Surrogate-model predictions

Calculations on Tl(0001) [P6_3/mmc] covered by Pr(0001) [P6_3/mmc] with ML-predicted r2SCAN+rVV10 yield a work of separation per unit area of 1.7 J/m2.
With ML-predicted r2SCAN+rVV10, we obtain for NaBr(110) [Fm-3m] covered by ScPt3(100) [Pm-3m] (remark: this method failed a lab check: work of separation) a work of separation per unit area of 0.7 J/m2.
Calculations on Mn2Au(103) [I4/mmm] covered by NiTe2(0001) [P-3m1] with ML-predicted r2SCAN+rVV10 yield a work of separation per unit area of 1.5 J/m2.
Calculations on Tb(0001) [P6_3/mmc] covered by DyH2(110) [Fm-3m] with ML-predicted r2SCAN+rVV10 yield a work of separation per unit area of 1.7 J/m2.
With ML-predicted r2SCAN+rVV10, we obtain for Ga2O3(100) [C2/m] covered by HoTl(100) [Pm-3m] (remark: this method failed a lab check: work of separation) a work of separation per unit area of 2.1 J/m2.
Calculations on Al(111) [Fm-3m] covered by LaB6(111) [Pm-3m] with ML-predicted r2SCAN+rVV10 yield a work of separation per unit area of 1.3 J/m2.
With ML-predicted r2SCAN+rVV10, we obtain for CuBr(100) [F-43m] covered by Cu2CdSnTe4(001) [I-42m] a work of separation per unit area of 0.4 J/m2.
With ML-predicted r2SCAN+rVV10, we obtain for Fd-3m YNi2(100) on Pm-3m YAg(100) a work of separation per unit area of 3.1 J/m2.
With ML-predicted r2SCAN+rVV10, we obtain for Ir(111) deposited on Mo2N(001) (remark: this method has passed no lab check, and failed one on pairs that react) an interface separation energy of 4.2 J/m2.
Calculations on I4/mmm Pa(101) on Cmce LaOS(201) with ML-predicted r2SCAN+rVV10 (remark: this method failed a lab check: work of separation) yield a work of separation per unit area of 2.9 J/m2.
With ML-predicted r2SCAN+rVV10, we obtain for V3B4(001) [Immm] covered by La2BiO2(103) [I4/mmm] a work of separation per unit area of 2.1 J/m2.
With ML-predicted r2SCAN+rVV10, we obtain for TaB2(10-11) [P6/mmm] covered by Ti2InN(10-10) [P6_3/mmc] a work of separation per unit area of 1.7 J/m2.
Calculations on LiPb(11-20) [R-3m] covered by Pt2Ge3(100) [Pnma] with ML-predicted r2SCAN+rVV10 yield a work of separation per unit area of 1.7 J/m2.
With ML-predicted r2SCAN+rVV10, we obtain for La4Ti3O12(0001) [R-3] covered by Nb2AlC(0001) [P6_3/mmc] (remark: this method failed a lab check: work of separation) a work of separation per unit area of 1.8 J/m2.
With ML-predicted r2SCAN+rVV10, we obtain for KI(110) [Fm-3m] covered by CdS(11-20) [P6_3mc] a work of separation per unit area of 0.3 J/m2.
With ML-predicted r2SCAN+rVV10, we obtain for RuAl(100) [Pm-3m] covered by NdGa2(10-12) [P6/mmm] a work of separation per unit area of 4.7 J/m2.